These calculated values have been blurred a little, so none is exact.

The short answer is that the approximate r²SCAN+rVV10 with HSE06 band edges conduction offset (film less substrate) for HfGeO4(001)/monoclinic HfZrO4(001) [ferroelectric hafnia (100)] is 0.0 eV.
The approximate r²SCAN prediction for the binding energy (positive if they attract) (Au_Si(+1) + F_i(+1) → Au_Si–F_i(+2)) of a nearest-neighbor Au(Si)–F(i) pair in diamond cubic Si is 0.2 eV.
The approximate r²SCAN+rVV10 with HSE06 band edges hole barrier from the lower sheet into the upper for a WSSe/HfSe2 heterobilayer (remark: this method failed a lab check: barrier for holes) is about -0.1 eV.
Question: For interstitial antimony (Sb(i)) diffusion in rhombohedral TaLiO3 (R3c, #161, +5 charge state), what is the migration barrier (within the (0 0 1) plane) in approximate HSE? Answer: 3.97 eV.
The partition energy (inside Si0.75Ge0.25 less inside Si) that approximate HSE assigns to an interstitial H atom at the Si0.75Ge0.25-on-Si(110) interface (1.19·10¹⁴ at./cm²) (remark: the alloy is an ordered stand-in) is about -0.03 eV.
Note on substitutional Zn on the Al or Ga site at the Al0.25Ga0.75As/GaAs(001) heterointerface (1.56·10¹⁴ at./cm²): segregation energy (from the interior of GaAs) with approximate r²SCAN is 0.1 eV.
